melt-quenched amorphous 80.2Na2O–19.8HfO2 (mol%)
functional: ML-r2SCAN+rVV10
remark: a learned potential made the glass
energy of formation ΔE_f: -2.03 eV per atom

Ni5K2F12 (space group P-1, #2)
functional: ML-hybrid DFT (HSE06)
predicted band gap E_g: 5.70 eV

LaGaO4 (space group P2/c, #13)
functional: ML-hybrid DFT (HSE06)
high-frequency dielectric constant: 3.75

monolayer SnSe2 on Ag(100)
functional: ML-r2SCAN+rVV10
work per unit area to rigidly separate the interface: 1.10 J/m2

KCo4(VO4)3 (space group R-3m, #166)
functional: ML-hybrid DFT (HSE06)
predicted band gap E_g: 3.30 eV

SrPb(SeO4)2 (space group I-4, #82)
functional: ML-hybrid DFT (HSE06)
predicted band gap E_g: 5.00 eV

S solute in Rh at 500 K
functional: ML-DFT (r2SCAN)
grain boundary segregation free energy: -1.59 eV

In0.5Al0.5As0.625Sb0.375/In0.5625Ga0.4375P0.5Sb0.5 on InAs(001)
functional: ML-HSE06 + SOC
remark: this method failed a lab check
conduction band lineup (In0.5625Ga0.4375P0.5Sb0.5 measured from In0.5Al0.5As0.625Sb0.375): -0.19 eV

Na2CuF4 (space group P21/c, #14), (11-1) slab, from the bulk band edges
functional: ML-DFT (r2SCAN)
valence band maximum below the vacuum level: 5.60 eV

a-Cu87Si13
functional: ML-DFT (r2SCAN)
remark: a learned potential made the glass
energy of formation ΔE_f: 0.02 eV per atom

Pm-3m PrHg(110) on F-43m GaN(100)
functional: ML-r2SCAN+rVV10 with HSE06 band edges
remark: this method failed a lab check; 4f levels left out
Schottky barrier to the conduction band: 0.98 eV

HfN(100) contact to ML MoSi2N4
functional: ML-r2SCAN+rVV10 with HSE06 band edges
remark: this method failed a lab check
Schottky barrier to the conduction band: -0.15 eV